compound, symmetry, system, functional, result
Rb3NpF8, Cmc21, -, ML-r2SCAN+U shifted to the HSE06 gap, n(0) 1.51
LiGaTiGeO6, P1, T = 300 K, ML-r²SCAN, frequency at 50% cumulative lattice thermal conductivity 67 1/cm
ZrCaSc2Ir, P-1, -, ML-r²SCAN, maximum plasma frequency 2.4 eV
Ta2CoNiRh2Zr2, P-4m2, -, ML-r²SCAN, largest local spin moment inside an integration sphere 1.7 Bohr magnetons
NH3I, Pnma, -, ML-r2SCAN+rVV10 shifted to the HSE06 gap, refractive index along the c axis at 589 nm 2.1
BaPt3Al2, P6/mmm, -, ML-r²SCAN, transverse speed of sound 2.4 km s⁻¹
Sr2Pt3AuSi4, P-4m2, -, ML-r²SCAN, maximum plasma frequency 5.5 eV
SbO2, C2/c, T = 300 K, ML-r²SCAN, phonon thermal conductivity for a grain size of 100 nm 6 W m⁻¹ K⁻¹